- orthorhombic In₃HgO (space group Cmcm), (130) face: ML-r2SCAN workfunction 3.94 eV
- ZnCu2Sn2O7 (space group Cmc21): ML-r2SCAN electron effective mass 1.44 m_0
- amorphous Lu₂O₃-SiO₂-ZrO₂ (32.5 mol% Lu₂O₃ and 25.2 mol% ZrO₂, balance SiO₂): ML-r2SCAN+rVV10 (remark: a learned potential made the glass) energy of formation from the elements -3.49 eV atom⁻¹
- orthorhombic CdInSbSe (space group Pca2₁), (010) face: ML-r2SCAN+rVV10 ionisation energy 5.08 eV
- monoclinic BaCo(PO₄)₂ (space group C2/m): ML-r2SCAN+U and HSE06 static dielectric constant κ 12.5
- rhombohedral SrAc₂Se₄ (space group R3̄m): ML-HSE06+D3 heat of formation -2.28 eV atom⁻¹
- PtCu2 (space group I-42m): ML-PBEsol with spin–orbit coupling electron-phonon resistivity at 300 K 5.8 micro-ohm cm
- tetragonal HgBeS₂ (space group I4̄2d), (001) face, from the bulk band edges: ML-HSE06 ionisation energy 6.44 eV
- In6Sb4Te3 (space group Cc), (010) surface: ML-r2SCAN+rVV10 surface energy per unit area 0.49 J m⁻²
- Im-3m Ta(110) on Fddd Ag2SO4(011): ML-r2SCAN+rVV10 (remark: this method failed a lab check) work of separation 2.59 J m⁻²
- monoclinic Cs₂ZrBr₄F₂ (space group C2/m): ML-HSE06 optical permittivity ε_opt 2.87
- triclinic Ag₂ZnSiSe₃S (space group P1̄): ML-r2SCAN estimated bandgap 1.43 eV